Estimated by a model fitted to DFT

Task: estimate the ML-r2SCAN result for S$_{i}$ migration in 4H-carborundum in P6$_{3}$mc, #186 (-2 charge state).
Answer: migration barrier 1.59 eV

Task: estimate the ML-HSE06 result for W$_{i}$ migration in monoclinic hafnium(IV) oxide in P2$_{1}$/c, #14 (+1 charge state).
Answer: migration barrier 3.08 eV

Task: estimate the ML-predicted HSE06 result for a complex of a substitutional Sn impurity at the Zr site and a substitutional Mo impurity at the Zr site in m-zirconium(IV) oxide.
Answer: binding energy (positive means attraction) for (Mo$_{Zr}$-Sn$_{Zr}$)′′ formed from Mo$_{Zr}^{×}$ + Sn$_{Zr}$′′ 0.11 eV